Output of a DFT surrogate for real and hypothetical materials (not calculations)

Hf2Sc6C4Cl7 in C2/m by ML-vdW-DF3-opt2 → density of states at the Fermi level 0.232 per eV per atom
Bi2Te4O11 in P2/c by ML-r2SCAN shifted to the HSE06 gap → absorption coefficient at 589 nm from direct transitions 0.0 per μm
Ba3Ge2 in R-3 by ML-r²SCAN → reflectivity (650 nm) 41.0 %
Pd2Au3Sb2 in C2/m by ML-r²SCAN → free-carrier plasma energy without interband screening 5.07 eV